Machine-learning estimates, not calculations

cubic GaP, first-neighbour pair formed by one In atom in place of a host Ga atom and the N_i defect by ML-HSE06 => complex binding energy with E_F at mid-gap 0.06 eV
wurtzite GaN, Te on N's site next to a vacancy of Ga by ML-predicted HSE06 => binding energy evaluated at mid-gap 4.2 eV
bulk 2H-WS2, F_i-S_i pair by surrogate HSE06 => energy gain upon F_i(-1) + S_i(0) → F_i–S_i(-1) 0.27 eV
ZrO2 (P21/c), interstitial Y atoms carrying total charge +1, monoclinic by ML-predicted r2SCAN => migration barrier 2.27 eV
CdTe (F-43m), S migration by the vacancy mechanism, zinc-blende, on Te's site, paired with a vacancy of Te, charge 0 by ML-estimated r2SCAN => migration enthalpy 1.59 eV
hexagonal BN, Cl on the N sublattice immediately neighbouring Mg on the B sublattice by estimated HSE06 (remark: shallow levels aren't counted) => transition level above valence band (+1/0) 4.73 eV
HfSiO4 (I41/amd), nearest-neighbor pair of Ni on the Si site and Br replacing an O atom by estimated HSE06 => neutral complex dissociation energy 5.68 eV
theta-Al2O3, 1NN complex of interstitial Li with Ga at a site normally held by Al by ML-estimated HSE06 (remark: shallow levels aren't counted) => +1/-1 level, VBM-referenced 5.93 eV
zinc-blende InP, Ca_In-Re_In pair by surrogate HSE06 => energy lowering upon pairing, Ca_In(-1) + Re_In(+1) → Ca_In–Re_In(0) 0.4 eV
cubic Sc2O3 (Ia-3), Fe at a Sc site next to an O vacancy by surrogate HSE06 (remark: shallow levels aren't counted) => 0/-1 level relative to the VBM 4.37 eV
polar orthorhombic HfO2, As on O's site next to interstitial Ni by estimated HSE06 (remark: shallow levels aren't counted) => position of the +5/+3 level above the VBM 1.65 eV
In0.5Ga0.5As, with In and Ga in alternate (001) planes (the real alloy is mostly random), yttrium atom occupying a gallium site paired with zirconium replacing a gallium atom by ML-HSE06 => binding energy evaluated at mid-gap 0.01 eV
ZrSiO4, 0 state of Ge interstitial, zircon-type by estimated r2SCAN => energy barrier for diffusion (excluding formation) 0.38 eV
2H-WSe2, complex of arsenic replacing a selenium atom and a Mg_W substitution by ML-estimated HSE06 (remark: shallow levels aren't counted) => 0/-1 level, VBM-referenced 0.37 eV
wurtzite ZnO, Ca substituting for Zn next to Al occupying one Zn site by ML-estimated HSE06 => pair binding energy at total charge +1 0.07 eV
Hf0.5Zr0.5O2 in hafnia's polar orthorhombic form, with Hf and Zr in alternate (001) planes, Na_Hf-W_Hf pair by ML-estimated HSE06 => binding energy of the -3 complex 0.12 eV
β-Ga2O3, Sr on Ga's site next to interstitial Ga by ML-predicted HSE06 => complex binding energy, Sr_Ga(-1) + Ga_i(+3) → Sr_Ga–Ga_i(+2) 1.67 eV
Si, Ca_Si bound to a nearest-neighbour Si vacancy [-1], diamond-cubic by ML-estimated r2SCAN => long-range migration barrier 2.46 eV
α-quartz SiO2 (P3221), Nb on Si's site next to Re on Si's site by ML-predicted HSE06 (remark: shallow levels aren't counted) => E(+2/+1) − E_VBM 3.07 eV
LaAlO3 (R-3c), B migration by the interstitial mechanism, rhombohedral, charge -1 by estimated HSE06 => rate-limiting migration barrier 1.85 eV
β-Si3N4, empty N lattice site directly beside Sn substituting for Si by ML-estimated HSE06 => fixed-charge binding energy (q = +1) 1.68 eV
C (Fd-3m), H-on-C substitution adjacent to the Ge-on-C substitution by ML-predicted HSE06 => neutral complex dissociation energy 3.64 eV
3C-SiC (F-43m), nearest-neighbor pair of a Br atom occupying a C site and Al replacing a Si atom by ML-predicted HSE06 => binding energy for Al_Si(-1) + Br_C(+2) → Al_Si–Br_C(+1) 1.55 eV
zinc-blende AlAs, interstitial H atom and one Mn atom in an interstitial position side by side by ML-HSE06 (remark: shallow levels aren't counted) => E(+2/+1) − E_VBM 0.26 eV
wurtzite AlN, carbon at an aluminum site paired with a Fe_Al substitution by ML-estimated HSE06 (remark: shallow levels aren't counted) => distance of the -2/-3 level below the conduction band 0.26 eV
crystalline InGaZnO4, with Ga and Zn ordered in rows, 1NN complex of interstitial Co with La on the Ga sublattice by ML-HSE06 (remark: shallow levels aren't counted) => E(+2/+1) − E_VBM 1.97 eV
A-type La2O3, complex of arsenic replacing an oxygen atom and a V_O vacancy by estimated HSE06 => defect-pair binding energy for As_O(-1) + v_O(-2) → As_O–v_O(-3) 0.53 eV
sphalerite (ZnS), Ga on the Zn site paired with a Ni interstitial by estimated HSE06 => neutral binding energy 0.32 eV
zinc-blende GaAs, 1NN complex of Fe at a site normally held by Ga with the Mn_i defect by ML-HSE06 (remark: shallow levels aren't counted) => thermodynamic +1/0 level above the valence band 0.54 eV
c-In2O3, vacant O site immediately neighbouring Ag occupying one In site by ML-HSE06 => binding energy with the Fermi level at the conduction band's bottom 2.18 eV
zinc-blende ZnSe (F-43m), W replacing a Zn atom beside a Ta atom occupying a Zn site by ML-HSE06 (remark: shallow levels aren't counted) => +1/0 charge-state transition energy above the VBM 1.96 eV